# Approximate values from a learned model for materials that may not exist (not simulated directly)

ML-r2SCAN+rVV10 gives the Ta2Pd3Te5 homobilayer (remark: this method failed a lab check) a work of separation of 0.355 J/m^2.

ML-r2SCAN+rVV10 predicts that the Bi2TeSe2 homobilayer (remark: this method failed a lab check) has a work of separation of 0.291 J/m^2.